C26H12N4S2 (P-1, triclinic) by ML-r²SCAN+rVV10 => CBM effective mass 3.6 m₀
Al4In2GaP7 (R-3c) by ML-r²SCAN+rVV10 => CBM effective mass 0.40 m₀
GaIn2Mg2O8Sc (P-4m2, tetragonal) by ML-r2SCAN => CBM effective mass 0.33 m₀
monoclinic Al3B4O12Pr by ML-r2SCAN => CBM effective mass 2.20 m₀
CaB4S7 (Pmn21) by ML-r2SCAN => CBM effective mass 0.75 m₀
ClNpO8Ti2 (C2/m, monoclinic) by ML-r2SCAN => CBM effective mass 4.2 m₀
Nb2O8RbTa (P1, triclinic) by ML-r²SCAN+rVV10 => CBM effective mass 1.64 m₀
O6Rb3Sb2Y (P-3m1, trigonal) by ML-HSE06 with spin-orbit coupling where it matters, over all directions => CBM effective mass 0.85 m₀
GaIK5O10Sc2 (P-1, triclinic) by ML-r2SCAN => CBM effective mass 2.00 m₀
AlRhS3 (R3c, rhombohedral) by ML-HSE06 with spin–orbit coupling => CBM effective mass 0.91 m₀
F5KRu (C2/c, monoclinic) by ML-r2SCAN => CBM effective mass 29 m₀
BiGaMg2O6 (R3, rhombohedral) by ML-r2SCAN => CBM effective mass 0.37 m₀
Au2HfNp2S6 (C2/m, monoclinic) by ML-r²SCAN+rVV10 => CBM effective mass 0.81 m₀
Mn5O10Sr3 (I212121, orthorhombic) by ML-r²SCAN+U => CBM effective mass 2.34 m₀
CsMnNa2O4 (I-42m, tetragonal) by ML-r²SCAN+U => CBM effective mass 4.6 m₀
Cl4CsI (C2, monoclinic) by ML-r²SCAN+rVV10 => CBM effective mass 1.76 m₀
BiHf2O7Pr (Pmmm, orthorhombic) by ML-r2SCAN => CBM effective mass 0.61 m₀
NH4BaBr3 (P2) by ML-r²SCAN+rVV10 => CBM effective mass 0.37 m₀
BiLiS2 (P41212, tetragonal), carriers: electrons by ML-HSE06 with spin-orbit coupling where it matters => CBM effective mass 0.30 m₀
BCsH4 (Pnma, orthorhombic) by ML-r2SCAN => CBM effective mass 0.99 m₀
LiAuSe (Pnma) by ML-r2SCAN => CBM effective mass 0.38 m₀
Nb2Ir2InSb (I-42d) by ML-r2SCAN => CBM effective mass 0.31 m₀
C6H14ClNO3Zn (P-1, triclinic) by ML-r²SCAN+rVV10 => CBM effective mass 1.87 m₀
AlSnON (Pca21) by ML-r²SCAN+rVV10 => CBM effective mass 0.63 m₀